ML-r²SCAN+rVV10 gives the (0001) face of AlMgPO (P6₅22, No. 179) a VBM depth below vacuum of 4.50 eV.